Estimated by a model fitted to DFT

| Compound | Symmetry | System | Theory | Result |
|---|---|---|---|---|
| periclase (MgO) | - | Hf–P defect pair (Hf$_\text{Mg}$–P$_\text{O}$) | surrogate HSE06 | E$_{bind}$ (neutral pair from neutral constituents, isolated defects minus complex) 4.04 eV |
| wurtzite GaN | P63mc | Lu on Ga's site next to Re on Ga's site | surrogate HSE06 | E$_{bind}$ ((Lu$_\text{Ga}$-Re$_\text{Ga}$)$^{••}$ formed from Lu$_\text{Ga}^{×}$ + Re$_\text{Ga}^{••}$, isolated defects minus complex) 0.18 eV |
| 4H-SiC | - | Ge–Cu defect pair (Ge$_\text{Si}$–Cu$_\text{i}$) | ML-estimated HSE06 | E$_{bind}$ ((Ge$_\text{Si}$-Cu$_\text{i}$)′ formed from Ge$_\text{Si}^{×}$ + Cu$_\text{i}$′, isolated defects minus complex) 0.04 eV |
| diamond cubic Si | #227 | Pd–Sn defect pair (Pd$_\text{Si}$–Sn$_\text{Si}$) | ML-HSE06 | E$_{bind}$ ((Pd$_\text{Si}$-Sn$_\text{Si}$)$^{••}$ formed from Pd$_\text{Si}^{••}$ + Sn$_\text{Si}^{×}$, isolated defects minus complex) 0.24 eV |
| C-type Sc$_{2}$O$_{3}$ | - | Sn–Mn defect pair (Sn$_\text{Sc}$–Mn$_\text{i}$) | ML-predicted HSE06 | E$_{bind}$ (neutral pair from neutral constituents, isolated defects minus complex) 1.02 eV |
| β-Ga$_{2}$O$_{3}$ | - | Na–K defect pair (Na$_\text{Ga}$–K$_\text{i}$) | estimated HSE06 | E$_{bind}$ ((Na$_\text{Ga}$-K$_\text{i}$)$^{•}$ formed from Na$_\text{Ga}^{×}$ + K$_\text{i}^{•}$, isolated defects minus complex) 0.66 eV |
| ZB GaAs | - | Cu–Re defect pair (Cu$_\text{Ga}$–Re$_\text{Ga}$) | estimated HSE06 | E$_{bind}$ (neutral pair from neutral constituents, isolated defects minus complex) 1.32 eV |
| monoclinic HfO2 | P21/c | B on Hf's site next to Y on Hf's site | surrogate HSE06 | E$_{bind}$ ((B$_\text{Hf}$-Y$_\text{Hf}$)′′ formed from B$_\text{Hf}$′ + Y$_\text{Hf}$′, isolated defects minus complex) 0.28 eV |
| monoclinic ZrO$_{2}$ | #14 | Si–W defect pair (Si$_\text{Zr}$–W$_\text{Zr}$) | estimated HSE06 | E$_{bind}$ ((Si$_\text{Zr}$-W$_\text{Zr}$)$^{••}$ formed from Si$_\text{Zr}^{×}$ + W$_\text{Zr}^{••}$, isolated defects minus complex) 0.68 eV |
| h-BN | - | C–Sn defect pair (C$_\text{N}$–Sn$_\text{B}$) | surrogate HSE06 | E$_{bind}$ (E$_{F}$ at the CBM, isolated defects minus complex) -0.37 eV |
| 2H-MoS$_{2}$ | - | N–P defect pair (N$_\text{S}$–P$_\text{Mo}$) | ML-estimated HSE06 | E$_{bind}$ ((N$_\text{S}$-P$_\text{Mo}$)′ formed from N$_\text{S}$′ + P$_\text{Mo}^{×}$, isolated defects minus complex) 0.15 eV |
| wurtzite AlN | P63mc | Nb on Al's site next to interstitial vanadium (V, which isn't a vacancy) | estimated HSE06 | E$_{bind}$ ((Nb$_\text{Al}$-vanadium$_\text{i}$)′′ formed from Nb$_\text{Al}$′ + vanadium$_\text{i}$′, isolated defects minus complex) 1.82 eV |
| bixbyite In$_{2}$O$_{3}$ | - | C–S defect pair (C$_\text{O}$–S$_\text{O}$) | ML-predicted HSE06 | E$_{bind}$ ((C$_\text{O}$-S$_\text{O}$)$^{••••}$ formed from C$_\text{O}^{••••}$ + S$_\text{O}^{×}$, isolated defects minus complex) 0.36 eV |
| hafnon (HfSiO$_{4}$) | - | Sr–Y defect pair (Sr$_\text{Hf}$–Y$_\text{Hf}$) | ML-HSE06 | E$_{bind}$ (neutral pair from neutral constituents, isolated defects minus complex) 0.38 eV |
| cubic diamond (C) | - | Mo–Cu defect pair (Mo$_\text{C}$–Cu$_\text{i}$) | estimated HSE06 | E$_{bind}$ (neutral pair from neutral constituents, isolated defects minus complex) 2.31 eV |
| CaF2 | Fm-3m | Mg on Ca's site next to Mn on Ca's site | estimated HSE06 | E$_{bind}$ ((Mg$_\text{Ca}$-Mn$_\text{Ca}$)$^{•••}$ formed from Mg$_\text{Ca}^{•}$ + Mn$_\text{Ca}^{••}$, isolated defects minus complex) -0.33 eV |
| diamond-cubic Ge | #227 | Si–Te defect pair (Si$_\text{Ge}$–Te$_\text{Ge}$) | surrogate HSE06 | E$_{bind}$ (E$_{F}$ at the CBM, isolated defects minus complex) -0.08 eV |
| rutile SnO2 | P42/mnm | Na on Sn's site next to interstitial H | ML-predicted HSE06 | E$_{bind}$ ((Na$_\text{Sn}$-H$_\text{i}$)$^{••}$ formed from Na$_\text{Sn}^{•}$ + H$_\text{i}^{•}$, isolated defects minus complex) 0.61 eV |
| beta-Si$_{3}$N$_{4}$ | - | Ta–Y defect pair (Ta$_\text{Si}$–Y$_\text{Si}$) | ML-predicted HSE06 | E$_{bind}$ (neutral pair from neutral constituents, isolated defects minus complex) 3.78 eV |
| zinc-blende AlAs | #216 | Ca–P defect pair (Ca$_\text{Al}$–P$_\text{Al}$) | ML-estimated HSE06 | E$_{bind}$ ((Ca$_\text{Al}$-P$_\text{Al}$)′ formed from Ca$_\text{Al}$′ + P$_\text{Al}^{×}$, isolated defects minus complex) 0.37 eV |
| InGaZnO$_{4}$ | #10 | Sc–Sn defect pair (Sc$_\text{Ga}$–Sn$_\text{Ga}$), atomically ordered alloy | ML-estimated HSE06 | E$_{bind}$ (E$_{F}$ at midgap, isolated defects minus complex) 0.04 eV |
| zinc-blende ZnTe | - | N–Fe defect pair (N$_\text{Te}$–Fe$_\text{i}$) | ML-HSE06 | E$_{bind}$ ((N$_\text{Te}$-Fe$_\text{i}$)$^{•}$ formed from N$_\text{Te}$′ + Fe$_\text{i}^{••}$, isolated defects minus complex) 1.18 eV |
| low quartz (SiO$_{2}$) | - | Sn–Y defect pair (Sn$_\text{Si}$–Y$_\text{Si}$) | ML-estimated HSE06 | E$_{bind}$ ((Sn$_\text{Si}$-Y$_\text{Si}$)′ formed from Sn$_\text{Si}^{×}$ + Y$_\text{Si}$′, isolated defects minus complex) -0.08 eV |
| hexagonal La2O3 | P-3m1 | Si on La's site next to Te on O's site | ML-predicted HSE06 | E$_{bind}$ ((Si$_\text{La}$-Te$_\text{O}$)$^{•••••}$ formed from Si$_\text{La}^{•}$ + Te$_\text{O}^{••••}$, isolated defects minus complex) 1.44 eV |